# A fitted model's guesses for materials that may not exist

Calculations on monoclinic NaSmCoWO6 (P2_1, monoclinic) with ML-r2SCAN+U+rVV10 yield a shear modulus of elasticity of 65 GPa.
With ML-r2SCAN and HSE06, we obtain for hexagonal LaTiClF6 (P6_3/mmc, hexagonal) an electronic part of the relative permittivity (εel) of 2.57.